A fitted model's guesses for materials that may not exist (not first-principles results)

A vacancy on the S sublattice in Ag2HfTe2S [Cmc2_1, #36] (growth conditions giving the lowest defect formation energy) was studied in ML-r2SCAN+rVV10 with HSE06 band edges (remark: further charges may be stable), where its formation energy with Fermi level in mid gap equals 1.9 eV. Within ML-r²SCAN, Ba2Sr2CaMgO6 [P2_1/c, #14] (remark: without LO-TO splitting) is found to have a top optical phonon of 535 cm⁻¹. Within ML-HSE06, on the structure from r2SCAN+rVV10, KTlInAgBr3Cl3 [P2_1/m, #11] is found to have an electronic permittivity in HSE06 of 3.5. Within ML-r²SCAN, FeSiB amorphous alloy (atomic ratio Fe:Si:B = 77:16:7) (remark: a learned potential made the glass) is found to have a density of 7.0 g/cm³. Within an ML model of a dielectric-dependent hybrid + spin-orbit coupling, the NaTaO3/SrHfO3 heterojunction, (001) orientation, at the in-plane lattice constant of LaAl0.25Sc0.75O3 (remark: this method failed a lab check) is found to have a hole barrier from the first layer into the second of 0.3 eV. Within ML-HSE, a-GaTe (atomic ratio Ga:Te = 42:58) (remark: a learned potential made the glass) is found to have an estimated gap without tail states of 1.8 eV. RhCuGa2 [Cmme, #67] was studied in ML-r²SCAN, where its shear modulus equals 78 GPa. Within ML-r2SCAN+U, Li2YMg2Ni3Mo2O10 [I-4m2] is found to have an estimated band gap of 0.9 eV. Within ML-r2SCAN+rVV10, hexagonal InGaO3(11-20)/orthorhombic perovskite GdGaO3(110) (remark: this method failed a lab check) is found to have a work of separation of 2.0 J/m². Within an ML model of a dielectric-dependent hybrid + spin-orbit coupling, the LaScO3/BaTiO3 heterojunction, (001) orientation, at the in-plane lattice constant of KTaO3 (remark: this method failed a lab check) is found to have a hole barrier from the first layer into the second of -0.2 eV. Within ML-r²SCAN, Cu3RhH [Pm-3m, #221] is found to have a bulk modulus of 184 GPa. a-La16.5Nb10.6Ti7.2O65.7 was studied in ML-r2SCAN+rVV10 (remark: a learned potential made the glass), where its density equals 5.4 g/cm³. Cd2Al2S5 [P-3m1, #164] was studied in ML-rev-vdW-DF2, where its estimated band gap equals 1.0 eV. A H interstitial defect in ScAuSn [F-43m, #216] was studied in ML-r2SCAN with HSE06 band edges (remark: further charges may be stable), where its transition level above valence band (0/-1) equals 0.1 eV. Within ML-r²SCAN, Sc5Os2O12 [C2/m, #12] is found to have a shear modulus of 82 GPa. Within ML-PBEsol + spin-orbit coupling, Al8SbP7Pd40 [P-6m2, #187] is found to have a resistivity at 300 K of 37 μΩ cm. amorphous Si11S89 was studied in ML-HSE (remark: a learned potential made the glass), where its estimated gap without tail states equals 3.4 eV. Within an ML model of a learned potential, a-GeSiAsTeSe (atomic ratio Ge:Si:As:Te:Se = 18:16:22:38:6) is found to have a density of 4.6 g/cm³. Within ML-r²SCAN, dilute-limit Ru incorporation in In [Pm-3n, #223] is found to have a heat of solution from its element of 0.9 eV. Within ML-HSE, C2H12Fe2N2O10As2 [P21/c] is found to have an estimated band gap of 3.7 eV. Within ML-r²SCAN, wurtz-stannite Cu2CdSiS4 (T = 300 K) is found to have an isotopically pure lattice thermal conductivity of 4 W/(m K). Within ML-r²SCAN, Rh dissolved in Cu at 600 K is found to have a free energy of segregation to grain boundaries of -0.1 eV. Within ML-r2SCAN+rVV10, the ZnSO4(011) surface [P-1, #2] (from the bulk band edges) is found to have an ionization potential of 8.6 eV. the NbW(021) surface [Cmmm, #65] was studied in ML-GGA-PBEsol, where its work function equals 3.9 eV.